Machine-learning estimates, not calculations

I4/mmm Gd2BiO2(001) on Fm-3m MgO(100) was studied in ML-r2SCAN+rVV10 (remark: this method failed a lab check: work of separation), where its ideal work of separation equals 0.74 J/m².
a film of cubic BaF₂(110) on cubic ScNiSb(110) was studied in ML-r2SCAN+rVV10, where its ideal work of separation equals 0.99 J/m².
Within ML-r2SCAN+rVV10, a film of hexagonal K₃Sb(101̄0) on TiSi2-type RuAl₂(001) is found to have an ideal work of separation of 0.75 J/m².
Within ML-r2SCAN+rVV10, the Pb(111)–BaSO₄(100) interface (remark: this method failed a lab check: a work of adhesion's change between two substrates) is found to have an ideal work of separation of 0.37 J/m².
Within ML-r2SCAN+rVV10, a film of rhombohedral RbDyO₂(101̄4) on rhombohedral Ba₂NF(011̄2) is found to have an ideal work of separation of 0.55 J/m².
Within ML-r2SCAN+rVV10, a film of cubic HfB₁₂(110) on cubic CoSi₂(110) is found to have an ideal work of separation of 4.22 J/m².
Within ML-r2SCAN+rVV10, a film of cubic Nb₃Pt(110) on monoclinic SrBi₂O₄(100) (remark: this method failed a lab check: work of separation) is found to have an ideal work of separation of 1.64 J/m².
a film of cubic LaSn₃(111) on cubic RhSi(111) was studied in ML-r2SCAN+rVV10, where its ideal work of separation equals 2.89 J/m².
a film of orthorhombic TiGe₂(111) on tetragonal TiAl(101) was studied in ML-r2SCAN+rVV10, where its ideal work of separation equals 2.7 J/m².
Within ML-r2SCAN+rVV10, a film of hexagonal Be(0001) on cubic GaAs(111)A (remark: this method failed a lab check: work of separation) is found to have an ideal work of separation of 1.18 J/m².
a film of tetragonal PbTiO₃(100) on orthorhombic InGaN₂(100) [wurtzite (11-20)] was studied in ML-r2SCAN+rVV10, where its ideal work of separation equals 2.68 J/m².
a film of CsCl-type YbPd(110) on α-Pt₂Si(112) was studied in ML-r2SCAN+rVV10, where its ideal work of separation equals 2.93 J/m².
Within ML-r2SCAN+rVV10, P63/mmc Ti2AlN(0001) on P63/mmc LiNbO2(0001) (remark: this method failed a lab check: work of separation) is found to have an ideal work of separation of 1.12 J/m².
Within ML-r2SCAN+rVV10, a film of olivine-type Ca₂GeO₄(100) on rhombohedral MgCN₂(011̄2) is found to have an ideal work of separation of 0.88 J/m².
a film of hexagonal Cd(0001) on M'-GdTaO₄(001) was studied in ML-r2SCAN+rVV10 (remark: this method failed a lab check: work of separation), where its ideal work of separation equals 0.47 J/m².
Within ML-r2SCAN+rVV10, Zn(0001) on LaGaO3(100) (orthorhombic perovskite structure) (remark: this method failed a lab check: a work of adhesion's change between two substrates) is found to have an ideal work of separation of 0.82 J/m².
a film of bcc Ta(110) on orthorhombic RuB₂(110) was studied in ML-r2SCAN+rVV10, where its ideal work of separation equals 5.44 J/m².
a film of fcc Ni(111) on orthorhombic BaCu₂Se₂(101) was studied in ML-r2SCAN+rVV10 (remark: this method failed a lab check: work of separation), where its ideal work of separation equals 1.99 J/m².
Within ML-r2SCAN+rVV10, a film of tetragonal MgH₂(110) on orthorhombic RuSb₂(010) is found to have an ideal work of separation of 0.66 J/m².
Within ML-r2SCAN+rVV10, a film of hexagonal CaAgAs(101̄0) on orthorhombic Ag₂GeS₃(100) is found to have an ideal work of separation of 1.04 J/m².
a film of fcc Ni(111) on cubic Cs₂PbCl₆(111) was studied in ML-r2SCAN+rVV10 (remark: this method failed a lab check: work of separation), where its ideal work of separation equals 1.59 J/m².
Within ML-r2SCAN+rVV10, a film of orthorhombic Pb₃O₄(110) on trigonal La₂O₂S(0001) is found to have an ideal work of separation of 0.6 J/m².
Cmcm NiB(010) on Pbcn Rh2S3(010) was studied in ML-r2SCAN+rVV10 (remark: this method failed a lab check: work of separation), where its ideal work of separation equals 1.65 J/m².
a film of hexagonal Ru(0001) on tetragonal Mo₂B(211) was studied in ML-r2SCAN+rVV10, where its ideal work of separation equals 5.45 J/m².